Estimates, from a fitted model

For each compound: ML-estimated atomic volume [Å³ per atom]; ML-estimated tensile modulus [gigapascals]; ML-estimated total thermal conductivity [W/mK]; ML-estimated isotropic shear modulus [GPa]
Sc2B2Ru5Ge is 13.2, 270, 17, 100
Rb0.54Cs1.46MgC2 is 30, 24, 1.3, 9
Ag2WO3 is 13.7, 77, 2.1, 29
Ni7La2P3 is 14.6, 160, 10, 60
Te2Pb3K0.02Br1.98O6 is 20, 39, 0.72, 15
VBiS3 is 20, 73, 1.1, 30
HgC3Br3O4 is 22, 12, 1.5, 4.9
CaGa2H12C2O14 is 9.0, 50, 1.3, 20
MoBa3O5F2 is 17.3, 69, 1.2, 26
C5Br4BaO3N2F3 is 20, 13, 1.1, 5.3
Cr3Zn9CsP4N19 is 11.5, 210, 5.6, 80
Mg3Sr3B2AsN5 is 16.5, 90, 3.2, 35
AgNiMo2O8 is 12.2, 76, 1.5, 28
LiGe6Ru6 is 14.6, 210, 10, 80
TiAsF6 is 14.6, 34, 1.5, 14
ZnBa is 35, 32, 20, 13
GeC is 11.9, 370, 536, 160
TbMnMo2O8 is 14.4, 90, 2.1, 34
NiKC2 is 21, 47, 7.0, 18
CaNaF3 is 13.8, 78, 3.7, 32
N2ClO2F2 is 15.4, 13, 1.3, 5.0
VCdSbO5 is 13.1, 110, 2.3, 42
Fe3LiCs2F12 is 15.5, 50, 1.8, 20
YbKCl4 is 29, 26, 1.2, 10
CuV2Ta2Rb2O12 is 15.1, 90, 1.8, 36
TaCu3S3.8Se0.2 is 20, 60, 3.2, 24
W2Mo21V3Ta10 is 16.1, 260, 79, 90
PdH8Se8 is 17.6, 16, 2.2, 6.1
Ag2In2CdZn3S8 is 23, 58, 1.5, 21
PrPd2Ta2 is 19.5, 110, 16, 38
Ga2SmSr8Ge2N11 is 16.6, 120, 1.8, 46
InTm3C is 22, 170, 2.7, 74